Estimates, from a fitted model

Columns: ML-estimated incompressibility [GPa]; ML-estimated heat of formation [eV/atom]
thallium dilead pentabromide (TlPb2Br5) 18.8 -0.97
Cs4 Ge24 52 -0.09
Al1 H4 P1 S6 (No. 61) 13.0 -0.50
KCoH3Si3O6 39.2 -2.06
chromium arsenate (CrAsO4) 93 -1.83
Al1 Ho2 Zn2 69 -0.49
Zr0.96Y0.04 89 -0.07
gallium(I) sulfide (Ga2S) (No. 180) 51 -0.49
Ti2AlC0.14N0.86 (No. 194) 168 -1.15
Eu0.91K0.09Mn2As2 46.0 -0.82
Sr0.42Co4Sb7.15Sn4.85 90 -0.18
AuAl6 (Cmcm) 97 -0.19
C2 Hf1 Yb1 179 -0.70
Bi1 S1 Sb1 Se2 39.8 -0.29
Mg2Os2O7 179 -1.82
B6 Mg1 168 -0.18